# Learned estimates of DFT results for known or invented materials (not calculations)

We ran ML-HSE on La3S6Y (space group R-3) and found that its electronic permittivity is 5.00. We ran ML-r²SCAN on Hg2Se3Zn (space group Cmc21) and found that its electronic permittivity is 10.1. When CaMgTi2O6 (space group P21/m) is calculated with ML-r2SCANh, the electronic permittivity is 4.78. When As2Cd2CuO8 (space group R3) is calculated with ML-HSE, the electronic permittivity is 3.31. When BeH4NO4P (space group Pna21) is calculated with ML-r²SCAN, the electronic permittivity is 2.51. When Cu5O4Rb3 (space group P21/c) is calculated with ML-r²SCAN, the electronic permittivity is 3.79. When double perovskite Ca2LuO6Sb is calculated with ML-r²SCAN, the electronic permittivity is 3.78. When Al2La6S14Sn (space group P3) is calculated with ML-r²SCAN, the electronic permittivity is 6.31. When Ce2MnO2S2 (space group C2/m) is calculated with ML-HSE, the electronic permittivity is 5.39. When Cu20Fe2O13 (space group R-3m) is calculated with ML-HSE, the electronic permittivity is 5.82. We ran ML-HSE on O6PtPuY (space group P-31c) and found that its electronic permittivity is 5.53. We ran ML-r²SCAN on Br9Li21Mg2N7P (space group R3) and found that its electronic permittivity by r2SCAN is 3.49. When RbCuSiS3 (space group C2/m) is calculated with ML-HSE, the electronic permittivity is 3.86. When Ti3W(PO4)6 (space group R3) is calculated with ML-HSE, the electronic permittivity is 3.21. We ran ML-r²SCAN on CaSe5Si2 (space group Pbam) and found that its electronic permittivity by r2SCAN is 6.03. We ran ML-r²SCAN on Ag12AsO16P3 (space group P-43n) and found that its electronic permittivity is 4.71.